# Approximate values from a learned model for real and hypothetical materials (not simulated directly)

Within ML-r²SCAN, Y8PtSe3S4 [R-3m] is found to have an E_form of -2.1 eV per atom.